| Formula | Functional | Remark | per-atom formation energy [eV per atom] |
|---|---|---|---|
| melt-quenched amorphous Zr61Nb28Hf11 | ML-r2SCAN | a learned potential made the glass | 0.15 |
| melt-quenched amorphous Si16Sb23Ag61 | ML-r2SCAN+rVV10 | a learned potential made the glass | 0.24 |
| glassy Si73C14H13 (ρ = 2.167 g/cm³) | ML-r2SCAN+rVV10 | a learned potential made the glass | 0.25 |
| glassy C50Al21Y20Zn9 | ML-r2SCAN | a learned potential made the glass | -0.22 |
| glassy 45.7In2O3-26.7Ga2O3-27.6WO3 (mol%) | ML-r2SCAN+rVV10 | a learned potential made the glass | -1.94 |
| amorphous Ge66Sn24Si6Ga4 oxide | ML-r2SCAN+rVV10 | a learned potential made the glass | -1.76 |
| glassy BiO0.371N0.753 | ML-r2SCAN+rVV10 | a learned potential made the glass | -0.34 |
| melt-quenched amorphous Ir78B13Ta9 | ML-r2SCAN | a learned potential made the glass | -0.11 |
| glassy 79.8ZnO-9.3In2O3-10.9HfO2 (mol%) | ML-r2SCAN+rVV10 | a learned potential made the glass | -1.88 |
| glassy 58ZnO-23.5In2O3-18.5SiO2 (mol%) | ML-r2SCAN+rVV10 | a learned potential made the glass | -1.91 |
| melt-quenched amorphous Zr61B27Ti12 | ML-r2SCAN | a learned potential made the glass | -0.17 |
| glassy 58HfO2-28SrO-14ZrO2 (mol%) | ML-r2SCAN+rVV10 | a learned potential made the glass | -3.64 |
| glassy 83.7SiO2-9.3Al2O3-7P2O5 (mol%) | ML-r2SCAN+rVV10 | a learned potential made the glass | -2.91 |
| amorphous Sb15Mg17Se43Fe25 | ML-r2SCAN+rVV10 | a learned potential made the glass | -0.52 |
| glassy Si12Sb9S79 | ML-r2SCAN+rVV10 | a learned potential made the glass | -0.22 |
| glassy As31Ge15Se30Si24 | ML-r2SCAN+rVV10 | a learned potential made the glass | -0.08 |
| glassy As17Si16S67 | ML-r2SCAN+rVV10 | a learned potential made the glass | -0.33 |
| melt-quenched amorphous Co58Ta34P4Fe4 | ML-r2SCAN | a learned potential made the glass | -0.03 |
| glassy H48C35O10Si7 (ρ = 1.908 g/cm³) | ML-r2SCAN+rVV10 | a learned potential made the glass | -0.41 |
| glassy 57TeO2-27SnO2-16SiO2 (mol%) | ML-r2SCAN+rVV10 | a learned potential made the glass | -1.56 |
| amorphous C50H50 at 1.506 g/cm³ | ML-r2SCAN+rVV10 | a learned potential made the glass | 0.06 |
| glassy 90.7HfO2-4.9Ta2O5-4.4La2O3 (mol%) | ML-r2SCAN+rVV10 | a learned potential made the glass | -3.69 |
| glassy 52.7In2O3-47.3SiO2 (mol%) | ML-r2SCAN+rVV10 | a learned potential made the glass | -2.18 |
| melt-quenched amorphous Ni60Si32W8 | ML-r2SCAN | a learned potential made the glass | -0.31 |